# Values estimated by a neural network for possibly hypothetical materials (not calculations)

Compound & Symmetry & Case & Method & Remark & Result \\
\hline
ScCl$_3$ homobilayer & - & - & ML-r²SCAN+rVV10 & this method failed a lab check & work of separation 0.162 J/m² \\
YBi$_3$I$_9$Br & #12 & - & ML-r²SCAN+rVV10 & - & shear modulus 5.8 GPa \\
CuP$_6$H$_{15}$C$_{16}$NO$_8$ & #4 & - & ML-r²SCAN+rVV10 & - & energy of formation -0.43 eV per atom \\
NaCa(NH2)3 & C2/c & (100) surface, from the bulk band edges & ML-DFT-HSE06 & - & ionization potential 4.63 eV \\
CaZn$_2$P$_2$(0001) (P$\bar{3}$m1) grown on HfO$_2$(100) (P4$_2$/nmc) & - & - & ML-r²SCAN+rVV10 with HSE06 band edges & - & valence offset (film less substrate) 3.47 eV \\
I-4 Cu2ZnSnS4(100) on I-42d SiO2(110) & - & - & ML-r²SCAN+rVV10 & this method failed a lab check & work of separation 1.34 J/m² \\
Sb(0001)/LaScO$_3$(010) & - & - & ML-r²SCAN+rVV10 with HSE06 band edges & - & electron barrier 2.94 eV \\
Zn$_{26}$SnTe$_{27}$(01$\bar{1}$1) surface & #156 & from the bulk band edges & ML-r²SCAN+rVV10 & - & ionization potential 4.91 eV \\
body-centered cubic Al & - & palladium dissolved at low concentration & ML-DFT-r2SCAN & - & heat of solution from its element -1.62 eV \\
ordered LiW$_2$O$_4$I$_{1.5}$Br$_{3.5}$ & #2 & - & ML-DFT-HSE06 & - & estimated band gap 0.84 eV \\
TiAl$_3$(101) (I4/mmm) deposited on InPO$_4$(112) (Cmcm) & - & - & ML-r²SCAN+rVV10 with HSE06 band edges & this method failed a lab check & electron barrier 0.73 eV \\
Na$_2$PbO$_3$ & #15 & temperature: 300 & ML-DFT-r2SCAN & - & mean lattice thermal conductivity with one isotope of each element at 300 K by the Boltzmann equation in r2SCAN 3.4 W/(m K) \\
ScRh/InAlAs$_2$(110) metal-semiconductor junction & - & - & ML-r²SCAN with HSE06 band edges & this method failed a lab check & electron barrier 0.36 eV \\
antiperovskite Yb$_3$PbO & - & - & ML-DFT-r2SCAN & - & plasma frequency 1.17 eV \\
Sc$_2$MgSn$_4$Si & #123 & - & ML-DFT-r2SCAN & - & estimated band gap 0.00 eV \\
Ta$_2$CS$_2$ homobilayer & - & - & ML-r²SCAN+rVV10 & this method failed a lab check & work of separation 0.385 J/m² \\
amorphous GaTaON (27.9 at.% Ga, 12 at.% Ta, 36.7 at.% O and 23.4 at.% N) & - & - & ML-DFT-r2SCAN & a learned potential made the glass & formation energy -1.81 eV/atom \\
Ta$_2$MnO$_6$ & #36 & - & ML-r²SCAN+U and HSE06 & - & electronic permittivity 4.65 \\
(Al,Lu)O$_x$-inserted amorphous SiO$_2$/HfO$_2$ (inserted cations: 50% Al, 50% Lu) & - & - & ML-DFT-r2SCAN & a learned potential made the glass; this method failed a lab check; the HfO2 is largely crystalline & threshold shift -0.091 V \\
InO & #84 & temperature: 300 & ML-DFT-r2SCAN & - & mean lattice thermal conductivity with one isotope of each element at 300 K by the Boltzmann equation in r2SCAN 15.3 W/(m K) \\
interface of In$_{0.625}$Ga$_{0.375}$As$_{0.75}$Sb$_{0.25}$ with In$_{0.3125}$Al$_{0.5625}$Ga$_{0.125}$Sb on a (001) GaSb substrate & - & - & ML-HSE06 + SOC & this method failed a lab check & electron barrier from the first layer into the second 1.23 eV \\
BaCa4Ga4Pd3O16 & Cm & - & ML-DFT-r2SCAN & - & mean electron mass 1.89 electron masses \\
amorphous Te-As-Si-Ge (34 at.% As, 16 at.% Si and 14 at.% Ge, balance Te) & - & - & ML-DFT-r2SCAN & a learned potential made the glass & static dielectric constant 16.0 \\
SrAg2F8 & I422 & - & ML-DFT-HSE06 & - & electronic permittivity 2.42 \\
Mg$_4$Au$_5$Ge(001) surface & #123 & - & ML-DFT-r2SCAN & - & surface energy 0.73 J/m² \\
amorphous silicon titanium yttrium scandium oxide (Ti/(Si+Ti+Y+Sc) = 0.27, Y/(Si+Ti+Y+Sc) = 0.19, Sc/(Si+Ti+Y+Sc) = 0.12) & - & - & ML-DFT-HSE06 & a learned potential made the glass & estimated gap with tail states 4.63 eV \\
amorphous Co-B-Si (21 at.% B and 13 at.% Si, balance Co) & - & - & ML-DFT-r2SCAN & a learned potential made the glass; the modulus is about 15% above a fully relaxed glass's & Young's modulus 194 GPa \\
K2Ac4BeSb2Te4Se & P-1 & - & ML-DFT-HSE06 & - & estimated band gap 1.35 eV \\
Ba$_2$SiO$_4$(010) surface & #40 & from the bulk band edges & ML-DFT-HSE06 & - & ionization potential 4.75 eV \\
R-3m CuAlO2(01-12) on Fd-3m Si(100), fit 2 & - & - & ML-r²SCAN+rVV10 with HSE06 band edges & - & valence offset (film less substrate) -1.54 eV \\
W & Im-3m & dilute Ni solute & ML-DFT-r2SCAN & - & heat of solution from its element 1.28 eV \\
CaAlF$_5$(10$\bar{1}$2) surface & #163 & - & ML-DFT-r2SCAN & - & ionization potential 8.90 eV \\